TiO₂(001) (brookite type)/Pt₃Sn(111) interface
functional: ML-r2SCAN+rVV10 with HSE06 band edges
electron barrier height: 0.87 eV

CsLiZn₃O₄ (Cm)
functional: ML-DFT (r2SCAN)
average electron effective mass: 0.32 m_0